In place of calculations or measurements, all entries below give a machine-learned model's estimate of what the named method would yield. Some random noise has been added.

Entry for the first-neighbour pair formed by the Zr_i defect and Cd on the In sublattice in InGaZnO4 (P2/m) (remark: all defects neutral): ML-estimated HSE06 pair binding energy = about 3.76 eV.
When one Nb atom in an interstitial position bound to a monovacancy with three Ga substituted in its first shell in Ge is treated with ML-estimated HSE06, the trap binding energy (last interstitial only, all species neutral, positive if trapped) is 2.4 eV.
Method: ML-estimated HSE06; property: trapping energy (energy released when the neutral cluster binds one more neutral interstitial); structure: a vacancy decorated with two Mg on adjacent substitutional sites in Si (Fd-3m) after capturing an interstitial N atom; value: 3.8 eV.
The work of separation (relaxed, with the impurity staying on whichever surface gives the lower energy) that ML-estimated r2SCAN assigns to an interface holding 1.4e15 H atoms per square centimetre between W(110) and orthorhombic perovskite-type LaScO3(100) (remark: not checked against measurements) is about 0.6 J/m².
The entry for Ta-ended TaB2(0001) (aluminium diboride structure) covered first with 9.1 atoms of O per square nanometre and then with Pb(001) (remark: not checked against measurements) records the ML-estimated r2SCAN relaxed interfacial work of separation as 0.40 J/m2.
Note that the ML-estimated r2SCAN segregation energy per dopant atom for the TaGe2/Ge(111) interface with substitutional S on the Ge site (remark: an idealized interface) is -2.99 eV.
The table lists the ML-estimated HSE06 binding energy (energy released when two neutral defects form a neutral pair) for the C_Si substitutional defect directly beside the C interstitial in α-quartz SiO2 as 1.6 eV.
The ML-estimated r2SCAN+rVV10 relaxed interfacial work of separation for Rh(001) on polar orthorhombic hafnia-type ZrO2(100) with N at a coverage of 0.15 ML where the two meet (remark: this method failed a lab check: a work of adhesion's change between two substrates) is 1.27 J/m².
Within ML-estimated r2SCAN, the relaxed film-substrate work of separation for the W(110)/NbO(110) (niobium monoxide structure) stack with F at 2/3 monolayer coverage between the layers (remark: not checked against measurements) comes to 0.5 J/m2.
